LaCoCu [Pmma]
functional: ML-r2SCAN
E_coh: 4.2 eV per atom

Li₈TeO₆ [No. 148]
functional: ML-r2SCAN
E_coh: 3.9 eV per atom

ordered Mg₀.₄Hg₀.₂Zn₀.₄S [No. 36]
functional: ML-r2SCAN+rVV10
E_coh: 3.4 eV per atom

Tl₂Sc₂USe₆ [No. 8]
functional: ML-r2SCAN+rVV10
E_coh: 4.7 eV per atom

TlNbO₄ [No. 13]
functional: ML-r2SCAN
E_coh: 5.4 eV per atom

CaBe₂O₃ [No. 164]
functional: ML-r2SCAN
E_coh: 5.9 eV per atom

TiCr₇ [No. 225]
functional: ML-r2SCAN
E_coh: 3.6 eV per atom

Rh₃HgGa₄ [No. 229]
functional: ML-r2SCAN+rVV10
E_coh: 4.1 eV per atom